crystal & functional & remark & result \\
\hline
Fm-3m KCl(100) on P63/mmc WSe2(0001) & ML-r2SCAN+rVV10 with HSE06 band edges & - & valence band offset of KCl with respect to WSe$_{2}$ -2.20 eV \\
Si$_{0.28125}$Ge$_{0.65625}$Sn$_{0.0625}$/AlAs heterojunction, strained to Ge (110) & ML-HSE06 + SOC & this method failed a lab check & conduction band offset of AlAs with respect to Si$_{0.28125}$Ge$_{0.65625}$Sn$_{0.0625}$ 0.04 eV \\